{"formula": "La4Rh3/ZnO(000-1) contact", "xc": "ML-r2SCAN with HSE06 band edges", "remark": "this method failed a lab check", "n-SBH [eV]": -0.10}
{"formula": "C12CaHf7W4", "sg": "Pm, monoclinic", "case": "(100) surface", "xc": "ML-RPBE", "H adsorption energy (RPBE) [eV]": -0.72}
{"formula": "BaSO4", "sg": "Pbam", "xc": "ML-r2SCAN", "bulk modulus B_0 [GPa]": 54}
{"formula": "MnNbO8SbV", "sg": "C2221, orthorhombic", "xc": "ML-r2SCAN+U", "remark": "without LO-TO splitting", "maximum zone-center phonon frequency (no LO-TO splitting) [cm^-1]": 880}
{"formula": "C7H11ClO3Se", "sg": "Cc, monoclinic", "xc": "ML-HSE06", "predicted bandgap energy [eV]": 5.07}
{"formula": "NiIrFe2", "sg": "P21/m", "xc": "ML-r2SCAN", "unscreened plasma frequency [eV]": 3.97}
{"formula": "AlCuO2", "sg": "P63/mmc, hexagonal", "case": "N atom occupying an O lattice site", "xc": "ML-HSE06", "remark": "further charges may be stable", "(0/1+) thermodynamic transition level above the valence band edge [eV]": 0.01}
{"formula": "amorphous copper-titanium-zirconium-boron (49 at.% Cu, 23 at.% Ti, 10 at.% Zr and 18 at.% B)", "xc": "ML-r2SCAN", "remark": "a learned potential made the glass", "ρ [g cm⁻³]": 6.82}
{"formula": "amorphous Si32.1Al4O51.8N12.2", "xc": "ML-r2SCAN", "remark": "a learned potential made the glass", "form. energy [eV/atom]": -2.50}
{"formula": "In0.125Al0.4375Ga0.4375As/InAs1−xPx (x = 0.875) heterojunction grown on InP(001)", "xc": "ML-HSE06 + spin-orbit coupling", "remark": "this method failed a lab check", "valence band offset (In0.125Al0.4375Ga0.4375As relative to InAs0.125P0.875) [eV]": 0.26}
{"formula": "Cr4Si2Ni3Rh3", "sg": "P4/mmm", "xc": "ML-r2SCAN", "unscreened plasma frequency [eV]": 2.51}
{"formula": "GaOSbSr", "sg": "R3m, rhombohedral", "xc": "ML-HSE06+D3", "formation energy from the elements [eV/atom]": -1.55}
{"formula": "Ga2SrTe4", "sg": "Fddd, orthorhombic", "xc": "ML-r2SCANh", "remark": "without LO-TO splitting", "maximum zone-center phonon frequency (no LO-TO splitting) [cm^-1]": 234}
{"formula": "amorphous Al20.2La12Hf5.4Si3.7O43.5N15.3", "xc": "ML-r2SCAN+rVV10", "remark": "a learned potential made the glass", "ρ [g cm⁻³]": 5.18}
{"formula": "BaGeS3", "sg": "C2/m", "xc": "ML-r2SCAN+rVV10", "electron band mass [mₑ]": 0.95}
{"formula": "amorphous (Sn0.61Si0.39)O2", "xc": "ML-r2SCAN+rVV10", "remark": "a learned potential made the glass", "elastic modulus (E) [GPa]": 88}
{"formula": "O13Rb8Re2Zr", "sg": "Cmce, orthorhombic", "xc": "ML-r2SCAN", "remark": "without LO-TO splitting", "maximum zone-center phonon frequency (no LO-TO splitting) [cm^-1]": 875}
{"formula": "Zr3In/H-terminated diamond(110) contact", "xc": "ML-r2SCAN with HSE06 band edges", "remark": "this method failed a lab check", "n-SBH [eV]": 4.84}
{"formula": "LiThAgAs2", "sg": "P-3m1", "xc": "ML-HSEsol", "total (electronic + ionic) dielectric constant": 23.4}
{"formula": "amorphous tantalum-cobalt-hydrogen (51 at.% Ta, 34 at.% Co and 15 at.% H, 2.523 g/cc)", "xc": "ML-r2SCAN+rVV10", "remark": "a learned potential made the glass", "elastic modulus (E) [GPa]": 196}
{"formula": "CoGa3Sr2", "sg": "P63/mmc, hexagonal", "case": "single Ga ↔ Co site swap, charge: 0", "xc": "ML-r2SCAN", "ΔE for site exchange of a nearby atom pair [eV]": 0.56}
{"formula": "amorphous Al37.9Si4.5Ca2.7O27.4N27.4", "xc": "ML-r2SCAN+rVV10", "remark": "a learned potential made the glass", "ρ [g cm⁻³]": 3.06}
{"formula": "BaCuLaS5Th", "sg": "Fmmm, orthorhombic", "case": "(101) surface", "xc": "ML-r2SCAN", "valence band maximum below the vacuum level [eV]": 5.15}
{"formula": "R-3m RbErS2(0001) on P63/mmc YCuO2(11-20)", "xc": "ML-r2SCAN+rVV10", "remark": "this method failed a lab check", "work of separation W_sep [J/m2]": 0.37}
{"formula": "amorphous In-Zn-Mg-O (cation ratio In:Zn:Mg = 48:27:25)", "xc": "ML-r2SCAN+rVV10", "remark": "a learned potential made the glass", "elastic modulus (E) [GPa]": 108}
{"formula": "B2Ba2ClO6Y", "sg": "P21/m, monoclinic", "xc": "ML-r2SCAN+rVV10", "G-modulus [GPa]": 32.2}
{"formula": "amorphous Ge35Se34Te31", "xc": "ML-HSE06", "remark": "a learned potential made the glass", "predicted bandgap energy with band tails omitted [eV]": 1.57}
{"formula": "amorphous La-Sn-Zn-Ge-O (cation ratio La:Sn:Zn:Ge = 58:22:15:5)", "xc": "ML-r2SCAN+rVV10", "remark": "a learned potential made the glass", "ρ [g cm⁻³]": 6.20}
{"formula": "a-SiO2 covered by Pt", "xc": "ML-r2SCAN", "remark": "a learned potential made the glass; this method failed a lab check", "effective metal work function [eV]": 5.15}
{"formula": "ZnSe(110) on top of RbLuS2(0001)", "xc": "ML-r2SCAN+rVV10 with HSE06 band edges", "valence band offset (ZnSe relative to RbLuS2) [eV]": -2.36}
{"formula": "Tl3CeSc2Se6", "sg": "C2/m", "case": "neutral Sc vacancy, Sc-rich", "xc": "ML-r2SCAN+rVV10", "formation energy [eV]": 4.68}
{"formula": "ErPt2Sn", "sg": "Pnma, orthorhombic", "case": "(001) surface", "xc": "ML-r2SCAN", "E_ads of OOH (r2SCAN) [eV]": 2.26}